| crystal | space group | system | method | remark | result |
|---|---|---|---|---|---|
| V12PdPt3 | Pmmm | - | ML-DFT-r2SCAN | - | max. atomic-sphere spin moment ms 0.75 Bohr magnetons |
| NdGa2HgAs2 | I4/mcm | - | ML-DFT-r2SCAN | - | largest principal value of ωp 4.58 eV |
| CuFeTi(NO4)3 | R3c | - | ML-r2SCAN+U and HSE06 | - | αel 23.8 Å³ per formula unit |
| TiSb on ZnSe(110) | - | - | ML-r2SCAN with HSE06 band edges | this method failed a lab check | Schottky barrier height for holes 1.58 eV |
| La3Co4P13 | Pm-3n | - | ML-DFT-r2SCAN | - | bulk modulus (K) 124 GPa |
| ScAg | Pm-3m | (210) surface | ML-DFT-r2SCAN | - | directionally averaged tensile surface stress 1.17 N/m |
| MnFeAg | P4/nmm | - | ML-DFT-r2SCAN | - | intensity reflection coefficient at 633 nm 60.8 % |
| V3Ge(100) contact to GdGaO3(110) | - | - | ML-r2SCAN+rVV10 with HSE06 band edges | this method failed a lab check; 4f levels left out | Schottky barrier height for holes 3.84 eV |